# Estimates from a network trained on simulations for known or invented materials

a-NdTaO4/Ge7Sn by ML-r2SCAN with hybrid band edges (remark: a learned potential made the glass; this method failed a lab check; 4f levels left out) => CBO (insulator minus the semiconductor) 2.79 eV
amorphous In2O3 on Ge7Sn by ML-r2SCAN with hybrid band edges (remark: a learned potential made the glass; this method failed a lab check) => CBO (insulator minus the semiconductor) -0.41 eV
a-Al0.8Si0.2O1.6/Ge by ML-r2SCAN with hybrid band edges (remark: a learned potential made the glass; this method failed a lab check) => CBO (insulator minus the semiconductor) 3.21 eV
a-Hf0.5Sc0.5O1.27N0.32/3C-SiC by ML-r2SCAN with hybrid band edges (remark: a learned potential made the glass; this method failed a lab check) => CBO (insulator minus the semiconductor) 2.00 eV
a-Si0.8Ta0.2O1.53N0.38/GaN by ML-r2SCAN with hybrid band edges (remark: a learned potential made the glass; this method failed a lab check) => CBO (insulator minus the semiconductor) 2.41 eV
a-Al0.8Er0.2O1.5/GaN by ML-r2SCAN with hybrid band edges (remark: a learned potential made the glass; this method failed a lab check; 4f levels left out) => CBO (insulator minus the semiconductor) 2.32 eV
amorphous Sn0.8Ta0.2O1.53N0.38 on GaSb by ML-r2SCAN with hybrid band edges (remark: a learned potential made the glass; this method failed a lab check) => CBO (insulator minus the semiconductor) 0.06 eV
a-Ti0.8Hf0.2O1.71N0.19/4H-SiC by ML-r2SCAN with hybrid band edges (remark: a learned potential made the glass; this method failed a lab check) => CBO (insulator minus the semiconductor) -0.51 eV
a-Hf0.6In0.4O1.8/GaN by ML-r2SCAN with hybrid band edges (remark: a learned potential made the glass; this method failed a lab check) => CBO (insulator minus the semiconductor) 0.15 eV
a-Sr0.6Nb0.4O1.6/4H-SiC by ML-r2SCAN with hybrid band edges (remark: a learned potential made the glass; this method failed a lab check) => CBO (insulator minus the semiconductor) -0.23 eV
a-Be0.9Ti0.1O1.1/GaN by ML-r2SCAN with hybrid band edges (remark: a learned potential made the glass; this method failed a lab check) => CBO (insulator minus the semiconductor) 2.03 eV
a-TiO2/3C-SiC by ML-r2SCAN with hybrid band edges (remark: a learned potential made the glass; this method failed a lab check) => CBO (insulator minus the semiconductor) 0.71 eV
amorphous Be0.6Ge0.4O1.2N0.13 on 4H-SiC by ML-r2SCAN with hybrid band edges (remark: a learned potential made the glass; this method failed a lab check) => CBO (insulator minus the semiconductor) 0.50 eV
a-La2S3/AlGaAs2 by ML-r2SCAN with hybrid band edges (remark: a learned potential made the glass; this method failed a lab check) => CBO (insulator minus the semiconductor) 0.75 eV
a-Hf0.9Sr0.1O1.63N0.18/Si by ML-r2SCAN with hybrid band edges (remark: a learned potential made the glass; this method failed a lab check) => CBO (insulator minus the semiconductor) 1.46 eV
a-Si0.8Al0.2O1.9/InP by ML-r2SCAN with hybrid band edges (remark: a learned potential made the glass; this method failed a lab check) => CBO (insulator minus the semiconductor) 4.37 eV
a-Sn2Ga2O7/4H-SiC by ML-r2SCAN with hybrid band edges (remark: a learned potential made the glass; this method failed a lab check) => CBO (insulator minus the semiconductor) -1.78 eV
a-Ta0.8Zr0.2O2.4/Ge by ML-r2SCAN with hybrid band edges (remark: a learned potential made the glass; this method failed a lab check) => CBO (insulator minus the semiconductor) 1.70 eV
a-Zn0.7In0.3O0.7N0.3/4H-SiC by ML-r2SCAN with hybrid band edges (remark: a learned potential made the glass; this method failed a lab check) => CBO (insulator minus the semiconductor) -1.85 eV
a-Si0.9Tm0.1N1.3/Ge by ML-r2SCAN with hybrid band edges (remark: a learned potential made the glass; this method failed a lab check; 4f levels left out) => CBO (insulator minus the semiconductor) 2.35 eV
a-Ge0.7Hf0.3O2/InGaAs2 by ML-r2SCAN with hybrid band edges (remark: a learned potential made the glass; this method failed a lab check) => CBO (insulator minus the semiconductor) 2.07 eV
a-N2O3/Ge by ML-r2SCAN with hybrid band edges (remark: a learned potential made the glass; this method failed a lab check) => CBO (insulator minus the semiconductor) 2.89 eV
a-Sb2O5/AlGaAs2 by ML-r2SCAN with hybrid band edges (remark: a learned potential made the glass; this method failed a lab check) => CBO (insulator minus the semiconductor) -1.11 eV
a-Lu2Si2O7/SiGe by ML-r2SCAN with hybrid band edges (remark: a learned potential made the glass; this method failed a lab check) => CBO (insulator minus the semiconductor) 2.71 eV